A fitted model's guesses for materials that may not exist (not calculations)

## Nb48ZnCr8Ga7 (Pm-3, #200)
ML-r2SCAN meta-GGA results
vib. free energy (200 K): 9.5 meV/atom

## ordered ZnTe0.25S0.75 (Pmn21, #31)
ML-r2SCAN+rVV10 results
vib. free energy (200 K): 12.6 meV/atom

## Sb2AsSe2 (C2/m)
ML-r2SCAN+rVV10 results
vib. free energy (200 K): -12.2 meV/atom

## Be6ZnCdSe8 (R3m, #160)
ML-r2SCAN meta-GGA results
vib. free energy (200 K): 32.7 meV/atom